Estimated by a model fitted to DFT

According to ML-r2SCAN+rVV10, a film of cubic ScPt(110) on cubic MgAg(111) has a work of separation of 1.95 J/m^2.
According to ML-r2SCAN+rVV10, CuAu(101) deposited on Co-terminated CoSi(111) (FeSi structure) (remark: this method has passed no lab check, and failed one on pairs that react) has a work of separation of 2.55 J/m^2.
At the ML-r2SCAN+rVV10 level, Os(0001) deposited on LiAlO2(100) (γ-LiAlO2 structure) (remark: this method failed a lab check: a work of adhesion's change between two substrates) shows a work of separation of 0.69 J/m^2.
At the ML-r2SCAN+rVV10 level, Fd-3m HfW2(100) on I4/mmm MoSi2(110) shows a work of separation of 4.47 J/m^2.
According to ML-r2SCAN+rVV10, a film of cubic Laves phase YRh2(100) on monoclinic BiVO4(010) (remark: this method failed a lab check: work of separation) has a work of separation of 2.16 J/m^2.
According to ML-r2SCAN+rVV10, a film of rhombohedral Ga2O3(01-12) on rhombohedral Fe2O3(01-12) has a work of separation of 3.18 J/m^2.
At the ML-r2SCAN+rVV10 level, a film of tetragonal MoO2(100) on orthorhombic Al4CO4(010) (remark: this method failed a lab check: work of separation) shows a work of separation of 1.82 J/m^2.
At the ML-r2SCAN+rVV10 level, a film of body-centered cubic Ta(110) on trigonal Pr2O2S(01-11) (remark: this method failed a lab check: work of separation) shows a work of separation of 1.76 J/m^2.
According to ML-r2SCAN+rVV10, a film of hexagonal NiAs(10-11) on orthorhombic Pb3O4(110) (remark: this method failed a lab check: work of separation) has a work of separation of 1.32 J/m^2.
According to ML-r2SCAN+rVV10, a film of cubic TiN(100) on tetragonal Mo2B(101) has a work of separation of 2.58 J/m^2.
According to ML-r2SCAN+rVV10, a film of cubic TiN(100) on cubic ScPt3(110) has a work of separation of 2.56 J/m^2.
At the ML-r2SCAN+rVV10 level, a film of rhombohedral RbLaS2(10-14) on orthorhombic Te2SO7(010) shows a work of separation of 0.25 J/m^2.
At the ML-r2SCAN+rVV10 level, Bi(0001) deposited on NbB(010) (CrB structure) (remark: this method has passed no lab check, and failed one on pairs that react) shows a work of separation of 1.67 J/m^2.
According to ML-r2SCAN+rVV10, a film of tetragonal CuAu(110) on cubic Mo3Ge(110) has a work of separation of 3.79 J/m^2.
According to ML-r2SCAN+rVV10, Fe(110) deposited on SrVO3(110) (cubic perovskite structure) (remark: this method has passed no lab check, and failed one on pairs that react) has a work of separation of 1.81 J/m^2.
According to ML-r2SCAN+rVV10, a film of hexagonal Nb3S4(11-20) on cubic LaH2(111) has a work of separation of 1.48 J/m^2.
According to ML-r2SCAN+rVV10, Pm-3m Ni3Ge(111) on Pm-3m TbZn(100) has a work of separation of 3.44 J/m^2.
According to ML-r2SCAN+rVV10, Os(0001) deposited on Na2O(111) (antifluorite structure) (remark: this method failed a lab check: a work of adhesion's change between two substrates) has a work of separation of 0.75 J/m^2.
At the ML-r2SCAN+rVV10 level, F-43m ZnTe(110) on Pnnm RuSb2(010) shows a work of separation of 0.97 J/m^2.
At the ML-r2SCAN+rVV10 level, a film of D0a Cu3Al(021) on tetragonal NbAs(101) shows a work of separation of 2.37 J/m^2.
According to ML-r2SCAN+rVV10, a film of tetragonal Ti5Te4(100) on orthorhombic MoO3(100) (remark: this method failed a lab check: work of separation) has a work of separation of 1.16 J/m^2.
According to ML-r2SCAN+rVV10, Fm-3m PbSe(100) on Pa-3 MgSe2(100) has a work of separation of 0.71 J/m^2.
At the ML-r2SCAN+rVV10 level, a film of orthorhombic AgCuS(010) on antifluorite Na2O(110) shows a work of separation of 0.76 J/m^2.
According to ML-r2SCAN+rVV10, a film of face-centered cubic Al(110) on hexagonal SrAgP(0001) (remark: this method failed a lab check: work of separation) has a work of separation of 1.5 J/m^2.